Ba3Sc2IrTe9(10-13) surface [P-3m1] by ML-r2SCAN -> surface energy 0.35 J/m²
C18H18N2S2 [Cc] by ML-r2SCAN+rVV10 -> predicted band gap 3.08 eV
amorphous 75HfO2–18.1Al2O3–6.9La2O3 (mol%) by ML-r2SCAN (remark: a learned potential made the glass) -> static dielectric constant 17.1
Mg7SiHg14S23 [Cm] by ML-r2SCAN+rVV10 -> energy of formation -0.68 eV per atom
Ac4Ga3CoO12 [P4/mmm] by ML-HSE06 -> predicted band gap 3.08 eV
MgNi2Br6 [R-3m] by ML-r2SCAN+rVV10 -> mean electron mass 5.9 electron masses
SrCaF4(110) surface [I4_1/a], from the bulk band edges by ML-HSE06 -> ionization potential 8.94 eV
V4InB4 [P-3m1] by ML-r2SCAN -> plasma frequency 3.06 eV
MgTe2(120) surface [Pnnm], from the bulk band edges by ML-r2SCAN -> ionization potential 5.20 eV
MgIn2GeP4(102) surface [I-42m] by ML-r2SCAN+rVV10 -> ionization potential 5.53 eV
Na5SrTaP4 [Cc], neutral V_Na, Na-rich chemical potentials by ML-r2SCAN -> defect formation energy 1.85 eV
rhombohedral KDyS2 (10-14) with a tetragonal Mo2N (001) overlayer by ML-r2SCAN+rVV10 with HSE06 band edges (remark: this method failed a lab check; 4f levels left out) -> electron barrier 0.60 eV
FeBi4 [I2_13] by ML-r2SCAN+U -> predicted band gap 0.00 eV
NbTeSI2 [P-1] by ML-r2SCAN+D4 -> bulk modulus 19.6 GPa
Hf (10-10)/monolayer BiOI contact by ML-r2SCAN+rVV10 -> unrelaxed work of separation 1.11 J/m²
amorphous Sc0.8Zr0.2O1.6 on a monolayer WS2 substrate by ML-r2SCAN with hybrid band edges (remark: a learned potential made the glass; this method failed a lab check) -> electron barrier 2.21 eV